Machine-learning estimates, not calculations

Q: What does surrogate r²SCAN+rVV10 give for Pm-3m HfRu(111) on Fddd TiGe2(111)?
A: The work of separation is 4.2 J m⁻².

Q: What does surrogate r²SCAN+rVV10 give for orthorhombic Ru2Si(010) on cubic Sc4C3(100) (remark: this method failed a lab check: work of separation)?
A: The work of separation is 3.2 J m⁻².